Predictions of a model fitted to DFT for possibly hypothetical materials.

## CaFe₂Al₃ (space group P6/mmm), (0001) slab
ML-r2SCAN+rVV10 results
vacuum work function: 3.8 eV

## Cu(NO3)2 (space group I41/a)
ML-r2SCAN+U results
elastic shear modulus: 8 GPa

## NaMgAs(001) covered by trichromium silicide (111)
ML-r2SCAN+rVV10 with HSE06 band edges results
remark: this method failed a lab check
Schottky barrier height for electrons: 0.2 eV

## DyNiSb(110)/copper tantalum selenide (110) stack
ML-r2SCAN+rVV10 with HSE06 band edges results
remark: 4f levels left out
valence band offset ΔEv (positive if lower in Cu₃TaSe₄): 1.3 eV

## amorphous Te-Ge-Ag (39 at.% Ge and 14 at.% Ag, balance Te)
ML-r2SCAN+rVV10 results
remark: a learned potential made the glass
modulus of elasticity: 34 GPa

## Ta₃Mn₂Al₅V₂Os₈ (space group P6̄)
ML-DFT (r2SCAN) results
estimated band-gap energy: 0.0 eV

## Ga₄C₃ (space group I4̄3d)
ML-DFT (r2SCAN) results
CBM effective mass: 0.22 m0

## IrPbO₃ (space group P6₃22)
ML-hybrid DFT (HSE06) results
estimated band-gap energy: 0.0 eV